{"compound": "N16H16O2S", "space_group": "No. 2", "method": "ML-r2SCAN+rVV10", "distance to the next conduction band [eV]": 0.06}